Surrogate-model predictions

Calculations on H$_\text{i}$ migration in wurtzite ZnO (1- charge state) with ML-predicted HSE06 yield a migration barrier of 1.17 eV.
With ML-r2SCAN, we obtain for Pd$_\text{i}$ migration in zircon-type ZrSiO$_4$ (neutral charge state) a migration barrier of 0.3 eV.
Calculations on the Cl–vacancy pair moving on the As sublattice in zinc-blende GaAs (3+ charge state) with estimated HSE06 yield a migration barrier of 2.34 eV.
Calculations on the Cd–vacancy pair moving on the C sublattice in diamond-cubic C (2- charge state) with estimated HSE06 yield a migration barrier of 8.61 eV.